Machine-learning estimates, not calculations

{"compound": "ZnSe", "space_group": "F-43m", "system": "Br_Se–V_Se complex in the -1 charge state, zinc-blende", "method": "estimated r2SCAN", "migration energy [eV]": 2.38}
{"compound": "YOF", "space_group": "R-3m", "system": "interstitial As atom in the -1 charge state, rhombohedral", "method": "ML-r2SCAN", "diffusion barrier [eV]": 1.65}